Rough figures, taken from calculations and perturbed at random.

The approximate HSE06 hybrid DFT prediction for the complex binding energy (neutral pair from neutral constituents, positive means attraction) of an oxygen–carbon defect pair (O_C–C_Si) in 4H-SiC (P6_3mc) is about 1.9 eV.
The (0/1-) CTL above the VBM for Ga on Si's site next to Ga on Si's site in zinc-blende SiGe (F-43m, an ordered alloy), according to approximate HSE06 hybrid DFT, is about 0.29 eV.
Density functional theory with approximate r²SCAN+rVV10 puts the work of separation for Fd-3m SrPd2(100) on Pnma HfSi(110) at 2.7 J/m².
As for interstitial chlorine diffusion in zinc-blende ZnTe (F-43m, q=-1), the ΔEm for 3D migration with approximate HSE06 hybrid DFT comes out at about 1.5 eV.
With approximate r2SCAN meta-GGA, the (0 0 1) in-plane migration barrier for interstitial cobalt diffusion in wurtzite GaN (P6_3mc, q=+1, unpaired electrons: 2) is 0.9 eV.
For C in place of Ge or Si at the interface of Si0.75Ge0.25 on Si(110) (0.6×10¹⁴ per cm²) (remark: the alloy is an ordered stand-in), the approximate r2SCAN meta-GGA interface segregation energy with respect to a bulk-like site in Si0.75Ge0.25 is about -0.06 eV.
Approximate HSE06 with spin–orbit coupling | the InGaAs (In fraction 0.3125)/Al0.375Ga0.625As0.9375P0.0625 heterojunction, strained to GaAs (001) | conduction-band offset (Al0.375Ga0.625As0.9375P0.0625 minus In0.3125Ga0.6875As) | about 0.65 eV
Entry for the Li impurity in HCP Co at T = 550 K: approximate r2SCAN meta-GGA segregation energy at the most favourable site = -0.35 eV.
